Machine-learning estimates, not calculations

Task: estimate the ML-HSE06 result for the (Te$_\text{O}$–O$_\text{i}$) defect complex in baddeleyite-type HfO$_{2}$.
Answer: binding energy (positive if bound) for neutral pair from neutral constituents 2.15 eV

Task: estimate the ML-HSE06 result for the (N$_\text{O}$–Cl$_\text{i}$) defect complex in alpha-Al$_{2}$O$_{3}$ in No. 167.
Answer: binding energy (positive if bound) for neutral pair from neutral constituents 2.19 eV